* Mg$_5$SeS$_4$ (space group R3m), antisite S on the Mg sublattice: ML-HSE06 hybrid DFT (remark: further charges may be stable) acceptor ionization energy (0/−) 2.0 eV
* CaNaP (space group P63/mmc), C on P's site: ML-r2SCAN with HSE06 band edges (remark: further charges may be stable) acceptor ionization energy (0/−) 1.0 eV
* HfSnS$_3$ (space group Pnma), vanadium-on-Hf substitution: ML-r2SCAN+rVV10 with HSE06 band edges (remark: further charges may be stable) acceptor ionization energy (0/−) 0.5 eV
* SnSi2As3 (space group C2/m), Si vacancy: ML-r2SCAN+rVV10 with HSE06 band edges (remark: further charges may be stable) acceptor ionization energy (0/−) 0.6 eV
* Be9ZnSn4As26 (space group I-4), Li on Zn's site: ML-r2SCAN+rVV10 with HSE06 band edges (remark: further charges may be stable) acceptor ionization energy (0/−) 0.0 eV
* ZnBe3Se4 (space group P-43m), C on Be's site: ML-DD-RSH-CAM (remark: further charges may be stable) acceptor ionization energy (0/−) 2.8 eV
* ZnBe7O8 (space group P-4m2), Mo on Be's site: ML-r2SCAN with HSE06 band edges (remark: further charges may be stable) acceptor ionization energy (0/−) 5.6 eV
* Na$_8$Si$_{24}$Sb$_3$As$_{21}$ (space group P1), Sn-on-As substitution: ML-r2SCAN+rVV10 with HSE06 band edges (remark: further charges may be stable) acceptor ionization energy (0/−) 0.4 eV
* PdSiO$_4$ (space group C2/m), Sm-on-Pd substitution: ML-DD-RSH-CAM (remark: further charges may be stable; 4f levels left out) acceptor ionization energy (0/−) 1.9 eV
* CaCdSe2 (space group P2/m), P on Ca's site: ML-r2SCAN with HSE06 band edges (remark: further charges may be stable) acceptor ionization energy (0/−) 1.7 eV
* NaCa2TcN4 (space group Pmn21), interstitial N: ML-HSE06 hybrid DFT (remark: further charges may be stable) acceptor ionization energy (0/−) 2.4 eV
* Fe$_4$Ga$_6$O$_{15}$ (space group R3), antisite Ga on the Fe sublattice: ML-DD-RSH-CAM (remark: further charges may be stable) acceptor ionization energy (0/−) 4.5 eV
* TeO$_3$ (space group R$\bar{3}$c), N-on-Te substitution: ML-r2SCAN with HSE06 band edges (remark: further charges may be stable) acceptor ionization energy (0/−) 2.0 eV
* AgIn3P2Se2 (space group P-4m2), C on P's site: ML-r2SCAN+rVV10 with HSE06 band edges (remark: further charges may be stable) acceptor ionization energy (0/−) 0.0 eV
* Sr$_2$BN$_2$F (space group Pnma), C-on-N substitution: ML-HSE06 hybrid DFT (remark: further charges may be stable) acceptor ionization energy (0/−) 1.6 eV
* AgZn2BS4 (space group Pmn21), S on B's site: ML-r2SCAN with HSE06 band edges (remark: further charges may be stable) acceptor ionization energy (0/−) 1.4 eV
* Bi3SbO7 (space group P-1), Eu on Sb's site: ML-HSE06 hybrid DFT (remark: further charges may be stable) acceptor ionization energy (0/−) 0.8 eV
* NdCuTe$_2$ (space group P2$_1$/c), F-on-Te substitution: ML-r2SCAN+rVV10 with HSE06 band edges (remark: further charges may be stable; 4f levels left out) acceptor ionization energy (0/−) 1.0 eV
* periclase (MgO), N-on-O substitution: ML-r2SCAN with HSE06 band edges (remark: further charges may be stable) acceptor ionization energy (0/−) 2.6 eV
* InTaO4 (space group P2/c), Mg on In's site: ML-HSE06 hybrid DFT (remark: further charges may be stable) acceptor ionization energy (0/−) 0.7 eV
* ZnAs (space group Pbca), C-on-As substitution: ML-r2SCAN with HSE06 band edges (remark: further charges may be stable) acceptor ionization energy (0/−) 0.0 eV
* Li$_2$SbNbO$_6$ (space group R3), antisite Nb on the Sb sublattice: ML-r2SCAN with HSE06 band edges (remark: further charges may be stable) acceptor ionization energy (0/−) 4.5 eV
* CaGa2As2 (space group R-3m), Ga vacancy: ML-r2SCAN with HSE06 band edges (remark: further charges may be stable) acceptor ionization energy (0/−) 0.0 eV
* B$_2$Pb$_4$S$_3$Br$_2$O$_3$ (space group P$\bar{1}$), antisite S on the Br sublattice: ML-r2SCAN with HSE06 band edges (remark: further charges may be stable) acceptor ionization energy (0/−) 0.5 eV
* SrAgP (space group P6$_3$/mmc), Si-on-P substitution: ML-r2SCAN with HSE06 band edges (remark: further charges may be stable) acceptor ionization energy (0/−) 0.0 eV
* Mg$_2$Si$_7$O$_{16}$ (space group P$\bar{4}$b2), vanadium-on-Si substitution: ML-r2SCAN with HSE06 band edges (remark: further charges may be stable) acceptor ionization energy (0/−) 4.5 eV
* GaAl3O6 (space group P-1), N on O's site: ML-HSE06 hybrid DFT (remark: further charges may be stable) acceptor ionization energy (0/−) 3.0 eV
* SnW$_2$O$_8$ (space group I4/mmm), Sn vacancy defect: ML-r2SCAN with HSE06 band edges (remark: further charges may be stable) acceptor ionization energy (0/−) 1.4 eV
* BaF$_2$ (space group Fm$\bar{3}$m), O-on-F substitution: ML-HSE06 hybrid DFT (remark: further charges may be stable) acceptor ionization energy (0/−) 4.6 eV
* AgInSeS (space group Cc), N-on-S substitution: ML-r2SCAN+rVV10 with HSE06 band edges (remark: further charges may be stable) acceptor ionization energy (0/−) 0.5 eV
* AuPS$_4$ (space group P$\bar{1}$), Br-on-S substitution: ML-HSE06 hybrid DFT (remark: further charges may be stable) acceptor ionization energy (0/−) 1.5 eV
* In$_6$Se$_7$ (space group P2$_1$/m), N-on-Se substitution: ML-HSE06 hybrid DFT (remark: further charges may be stable) acceptor ionization energy (0/−) 0.0 eV